Machine-learning estimates for real and hypothetical materials (not simulated directly)

We ran ML-DFT (r2SCAN) on rhombohedral scandium copper selenide (ScCuSe$_2$) [R3, rhombohedral] and found that its hole mass is 0.69 m_e.
We ran ML-r²SCAN+U on Y4HfCrCo2O12 [P21/c] and found that its hole mass is 6.8 m_e.
When monoclinic sodium aluminum selenide (Na$_2$Al$_2$Se$_3$) [C2/m, monoclinic] is calculated with ML-DFT (r2SCAN), the hole mass is 0.83 m_e.
When triclinic C$_{20}$H$_{13}$Cl$_2$P [P-1, triclinic] is calculated with ML-r²SCAN+rVV10, the hole mass is 8.7 m_e.
We ran ML-r²SCAN+rVV10 on Cs2HgSBr6 [I4/mmm] and found that its hole mass is 0.73 m_e.
We ran ML-HSE06 with spin-orbit coupling where it matters, averaged at 300 K, over all directions on tetragonal Sr$_2$NaSb$_5$Te$_4$O$_{15}$ [P4/mmm, tetragonal] and found that its mean hole mass in HSE06 is 0.87 mₑ.
We ran ML-r²SCAN+U on K2Ge(SO4)2·6H2O [P21/c] and found that its hole mass is 22.3 m_e.
When trigonal calcium nickel iodide (CaNi$_2$I$_6$) [P-31m, trigonal] is calculated with ML-r²SCAN+U+rVV10, the hole mass is 1.43 m_e.
We ran ML-r²SCAN+U+rVV10 on TeF5 [Pbcm] and found that its hole mass is 4.8 m_e.
We ran ML-r²SCAN+rVV10 on Sn7Ge2PbSe2S8 [R3m] and found that its hole mass is 0.257 m_e.
When Ba2UO2(AsO4)2 [C2/m] is calculated with ML-DFT (r2SCAN), the hole mass is 7.4 m_e.
We ran ML-DFT (r2SCAN) on rhombohedral LiSbSeO [R3m, rhombohedral] and found that its hole mass is 0.64 m_e.